A fitted model's guesses for possibly hypothetical materials:

We ran ML-DFT-r2SCAN on TiVIn6Ni14Ir2 (space group R-3m) and found that its density of states at the Fermi energy is 0.672 per eV per atom.
We ran ML-DFT-r2SCAN on Y2ZnSi2 (space group P4/mbm) and found that its density of states at the Fermi energy is 0.298 per eV per atom.
When ZnSbRu10 (space group R-3) is calculated with ML-DFT-r2SCAN, the density of states at the Fermi energy is 0.88 per eV per atom.
We ran ML-DFT-r2SCAN on GaAgAs2Pd4Au4 (space group R-3m) and found that its density of states at the Fermi energy is 0.304 per eV per atom.